A fitted model's guesses for known or invented materials (not simulated directly):

1. InGa2SbO8 (Cmmm, #65): ML-r²SCAN vibrational free energy at 100 K 68.9 meV atom⁻¹
2. CaAl2As2O7 (R-3c, #167): ML-r²SCAN vibrational free energy at 100 K 73.9 meV atom⁻¹
3. CaCuSnS2 (P21/m): ML-r²SCAN vibrational free energy at 100 K 24.5 meV atom⁻¹
4. SrTm2Se4 (Pnma, #62): ML-r2SCAN+rVV10 vibrational free energy at 100 K 16.8 meV atom⁻¹
5. Sr2Ca2HfGe2IrO12 (Cm, #8): ML-r²SCAN vibrational free energy at 100 K 59.9 meV atom⁻¹
6. Er4Co2N (Fd-3m, #227): ML-r²SCAN vibrational free energy at 100 K 23.6 meV atom⁻¹
7. C8H5BrN4 (P2_1/c, #14): ML-r²SCAN vibrational free energy at 100 K 185.1 meV atom⁻¹
8. Li14Ta3As7N8 (P-1, #2): ML-r²SCAN vibrational free energy at 100 K 59.0 meV atom⁻¹
9. C16H10CdN6Se2 (P-1, #2): ML-r2SCAN+rVV10 vibrational free energy at 100 K 182.4 meV atom⁻¹
10. MgHgTi2Se6 (R3): ML-r²SCAN vibrational free energy at 100 K 21.5 meV atom⁻¹
11. Ba2CrO4 (P1, #1): ML-r2SCAN+U vibrational free energy at 100 K 48.1 meV atom⁻¹
12. Cs2Sr5Ca3Zn3SbP7 (Cm, #8): ML-r2SCAN+rVV10 vibrational free energy at 100 K 23.0 meV atom⁻¹
13. YAg3Sc2Se6 (C2/m, #12): ML-r²SCAN vibrational free energy at 100 K 13.8 meV atom⁻¹
14. SnTiO4 (C222_1, #20): ML-r2SCAN+U vibrational free energy at 100 K 70.1 meV atom⁻¹
15. CaAl4Sb2O12 (I4/m, #87): ML-r²SCAN vibrational free energy at 100 K 82.2 meV atom⁻¹
16. PS2 (P-1, #2): ML-r2SCAN+rVV10 vibrational free energy at 100 K 44.0 meV atom⁻¹
17. Mn3GaPb2 (P6/mmm, #191): ML-r²SCAN vibrational free energy at 100 K 16.1 meV atom⁻¹
18. C10H8MnN6O4Cr2 (P-1): ML-r2SCAN+rVV10 vibrational free energy at 100 K 167.7 meV atom⁻¹
19. Mg4SnSi (R-3m, #166): ML-r²SCAN vibrational free energy at 100 K 33.2 meV atom⁻¹
20. La2Te3 (I41): ML-r2SCAN+rVV10 vibrational free energy at 100 K 8.8 meV atom⁻¹
21. AgHgInTe3 (Cm): ML-r2SCAN+rVV10 vibrational free energy at 100 K 4.7 meV atom⁻¹
22. KNiCl3 (R-3m): ML-r2SCAN+U+rVV10 vibrational free energy at 100 K 23.2 meV atom⁻¹
23. YCoCu7SbAs2 (P2_1, #4): ML-r²SCAN vibrational free energy at 100 K 22.0 meV atom⁻¹
24. CaPr2NiO5 (Immm): ML-r2SCAN+U vibrational free energy at 100 K 49.6 meV atom⁻¹
25. SmAu(CN)6 (P6_3/mmc, #194): ML-r²SCAN vibrational free energy at 100 K 100.9 meV atom⁻¹
26. K2HgMnCl6 (P-1, #2): ML-r2SCAN+U vibrational free energy at 100 K 15.4 meV atom⁻¹
27. Cs2NiSiO4 (R-3, #148): ML-r2SCAN+U vibrational free energy at 100 K 57.8 meV atom⁻¹
28. Mg3AsN (Pnma): ML-r2SCAN+rVV10 vibrational free energy at 100 K 51.4 meV atom⁻¹
29. FrCsMg2Ta2O8 (P2/c): ML-r²SCAN vibrational free energy at 100 K 58.3 meV atom⁻¹
30. Sn2Mn(AsO4)2 (C2/m, #12): ML-r²SCAN vibrational free energy at 100 K 64.9 meV atom⁻¹
31. HfRu6P4 (P-6m2, #187): ML-r²SCAN vibrational free energy at 100 K 41.0 meV atom⁻¹
32. Ca3La4Ga2O12 (Cmm2, #35): ML-r²SCAN vibrational free energy at 100 K 51.9 meV atom⁻¹